{"compound": "yttrium mercury oxide (Y6Hg2O)", "space_group": "#225", "system": "(111) facet", "method": "ML-PBEsol", "E_vac − EF [eV]": 3.53}
{"compound": "(TeO2)0.851(Nb2O5)0.115(La2O3)0.034 glass", "method": "ML-r²SCAN with HSE06's shift", "remark": "a learned potential made the glass; this method failed a lab check", "predicted E_Tauc [eV]": 3.61}
{"compound": "Sn2GeRuS4", "space_group": "P-1", "method": "ML-r²SCAN", "direction-averaged coefficient of linear thermal expansion (CLTE) at 300 K [ppm/K]": 8.7}
{"compound": "thallium thulium selenide (TlTmSe2)", "space_group": "#166", "method": "ML-r²SCAN+rVV10", "electron effective mass [m_e]": 0.76}
{"compound": "In0.5Ga0.5As0.9375Sb0.0625/Zn0.625Mg0.375S0.25Te0.75 on InP(110)", "method": "ML-HSE06 + SOC", "remark": "this method failed a lab check", "VBO (In0.5Ga0.5As0.9375Sb0.0625 − Zn0.625Mg0.375S0.25Te0.75) [eV]": 0.48}
{"compound": "rubidium magnesium iodide (Rb2MgI4)", "space_group": "#62", "system": "(100) facet, from the bulk band edges", "method": "ML-HSE06", "E_vac − E_VBM [eV]": 6.38}
{"compound": "copper gold telluride (Cu5Au3Te)", "space_group": "#63", "method": "ML-HSE06", "predicted band-gap energy [eV]": 0.00}
{"compound": "In10Sr18Ba12N5F5", "space_group": "#25", "method": "ML-r²SCAN", "plasma energy ħω_p [eV]": 1.43}